{"compound": "amorphous Y0.8B0.2O1.5 on GaN", "method": "ML-r2SCAN with hybrid band edges", "remark": "a learned potential made the glass; this method failed a lab check", "CBO (Y0.8B0.2O1.5 minus GaN) [eV]": 1.9}